Estimated by a model fitted to DFT

1. diamond cubic Si [Fd-3m], La_Si-S_Si pair: estimated HSE06 binding energy of the -1 complex 1.64 eV
2. wurtzite AlN, 1NN complex of the Zn_Al substitutional defect with the Zn_Al substitutional defect: ML-estimated HSE06 charge-neutral pair binding energy 0.17 eV
3. α-Al2O3, extra, interstitial Na atom beside Y at an Al site: surrogate HSE06 binding energy (positive if they attract) (Y_Al(0) + Na_i(-1) → Y_Al–Na_i(-1)) 0.94 eV
4. crystalline InGaZnO4, with Ga and Zn ordered in rows, Ta_Zn substitution next to a Zn atom occupying a Ga site: ML-estimated HSE06 binding energy with the Fermi level at mid-gap 1.12 eV
5. wurtzite GaN, first-neighbour pair formed by Li substituting for Ga and one Ti atom in place of a host Ga atom: estimated HSE06 binding energy (Fermi level at the conduction band's bottom) 0.92 eV
6. monoclinic ZrO2, 1NN complex of Ni on the Zr sublattice with one La atom in place of a host Zr atom: surrogate HSE06 charge-neutral pair binding energy 1.23 eV
7. monoclinic HfO2, B_Hf substitution next to a F atom at an interstitial site: ML-estimated HSE06 binding energy of the -3 complex 0.15 eV
8. zinc-blende BAs, F on As's site next to Si on As's site: ML-estimated HSE06 fixed-charge binding energy for F_As(-1) + Si_As(-1) → F_As–Si_As(-2) 0.01 eV
9. rhombohedral perovskite LaAlO3, interstitial K directly beside a single Se atom replacing O: ML-predicted HSE06 charge-conserving binding energy for Se_O(+4) + K_i(+1) → Se_O–K_i(+5) -0.32 eV
10. cassiterite (SnO2), Sn on O's site next to interstitial Cr: ML-estimated HSE06 binding energy associated with Sn_O(+2) + Cr_i(+2) → Sn_O–Cr_i(+4) -0.38 eV
11. β-Ga2O3 [C2/m], Hf in place of one Ga atom paired with substitutional Mo on the Ga sublattice: surrogate HSE06 binding energy with pair and constituents neutral 0.07 eV
12. hexagonal La2O3, extra, interstitial oxygen atom beside interstitial iron: ML-estimated HSE06 charge-conserving binding energy for Fe_i(+1) + O_i(-2) → Fe_i–O_i(-1) 0.67 eV
13. 4H-SiC [P63mc], 1NN complex of substitutional Al on the C site with As occupying one Si site: ML-estimated HSE06 neutral-state association energy 3 eV
14. ZB GaAs, 1NN complex of the Ga monovacancy with substitutional I on the As site: surrogate HSE06 binding energy, neutral complex from neutral partners 3.9 eV
15. cubic In2O3, O vacancy next to S occupying one O site: ML-estimated HSE06 binding energy of the complex formed via S_O(0) + v_O(+2) → S_O–v_O(+2) 0.54 eV
16. Hf0.5Zr0.5O2 in hafnia's polar orthorhombic form, with Hf and Zr in alternate (001) planes, Zr monovacancy directly beside the O interstitial: ML-estimated HSE06 binding energy with the Fermi level at the host's own trapped hole's level 2.4 eV
17. bulk hexagonal BN, Zr atom occupying a B site beside substitutional F on the N sublattice: estimated HSE06 binding energy associated with F_N(-1) + Zr_B(-1) → F_N–Zr_B(-2) 3.46 eV
18. cubic CaF2, complex of Y at a site normally held by Ca and S substituting for F at nearest-neighbour separation: surrogate HSE06 charge-neutral pair binding energy 5.38 eV
19. β-Si3N4 [P63/m], B_Si substitution next to a C_i interstitial: estimated HSE06 Fermi-level-dependent binding energy at the valence band's top 2.86 eV
20. wurtzite ZnO, Ge replacing a Zn atom paired with N replacing an O atom: estimated HSE06 binding energy of the complex formed via Ge_Zn(+2) + N_O(-1) → Ge_Zn–N_O(+1) 1.9 eV
21. cubic diamond (C), O on C's site next to interstitial C: ML-estimated HSE06 energy released by the reaction O_C(-1) + C_i(-1) → O_C–C_i(-2) 4.83 eV
22. quartz (SiO2) [P3221], single Zn atom replacing Si as a nearest neighbour of a single B atom replacing Si: estimated HSE06 fixed-charge binding energy for B_Si(-1) + Zn_Si(-1) → B_Si–Zn_Si(-2) 0.17 eV
23. diamond-cubic Ge [Fd-3m], Cl replacing a Ge atom beside a B_Ge substitution: estimated HSE06 binding energy (positive if they attract) (Fermi level at the conduction band's bottom) 0.19 eV